{"compound": "amorphous Al20.1Bi12.6Sr9.2O58.2", "method": "ML-r2SCAN with HSE06's shift", "remark": "a learned potential made the glass; this method failed a lab check", "predicted optical band gap (Tauc) [eV]": 3.81}
{"compound": "cesium tantalate (CsTaO3)", "space_group": "C2/m", "system": "interstitial oxygen", "method": "ML-r2SCAN with HSE06 band edges", "remark": "further charges may be stable", "transition level ε(+1/0) measured from the VBM [eV]": 1.22}
{"compound": "ZrHg5Te2Se5", "space_group": "Cm", "method": "ML-r²SCAN", "predicted band gap [eV]": 0.36}
{"compound": "Ta (110)/MgWO4 (010)", "method": "ML-r2SCAN+rVV10", "remark": "this method failed a lab check", "W_sep [J/m2]": 1.58}
{"compound": "NiBaO2", "space_group": "R-3m", "system": "(10-11) surface plane, from the bulk band edges", "method": "ML-HSE", "E_vac − E_VBM [eV]": 3.40}
{"compound": "Ca6Te5Se", "space_group": "C2/m", "method": "ML-r2SCAN+rVV10", "remark": "without LO-TO splitting", "highest phonon wavenumber at q = 0 (without LO–TO splitting) [cm^-1]": 215}
{"compound": "Si (111)/V3Pd interface, with interfacial Mg", "method": "ML-r²SCAN", "interfacial energy [J/m2]": -0.04}
{"compound": "Na6(PO4)2·H2O", "space_group": "C2/c", "method": "ML-r²SCAN", "remark": "without LO-TO splitting", "highest phonon wavenumber at q = 0 (without LO–TO splitting) [cm^-1]": 3320}